Surrogate-model predictions

P213 CoSi(111) on Pm-3m Ti3AlC(111) by ML-estimated r2SCAN+rVV10 => work of separation per unit area 5.12 J m⁻²
cubic ThN(100)/tetragonal Sn(101) junction by ML-estimated r2SCAN+rVV10 => work of separation per unit area 1.69 J m⁻²
film of La(111) on ZrSi(210) by ML-estimated r2SCAN+rVV10 (remark: this method has passed no lab check, and failed one on pairs that react) => interface separation energy 2.25 J m⁻²
tetragonal CuAl2(110)/tetragonal In(101) junction by ML-estimated r2SCAN+rVV10 => work of separation per unit area 1.39 J m⁻²
film of Hf(0001) on Nb2C(01−11) by ML-estimated r2SCAN+rVV10 (remark: this method has passed no lab check, and failed one on pairs that react) => interface separation energy 4.08 J m⁻²
tetragonal ZrSiO4(110)/monoclinic YNbO4(010) junction by ML-estimated r2SCAN+rVV10 => work of separation per unit area 1.02 J m⁻²
P4/nmm ZrS(001) on Pm-3m TmAu(110) by ML-estimated r2SCAN+rVV10 => work of separation per unit area 1.45 J m⁻²
P-3m1 Ta2C(10-10) on Fm-3m LaTe(100) by ML-estimated r2SCAN+rVV10 => work of separation per unit area 2.13 J m⁻²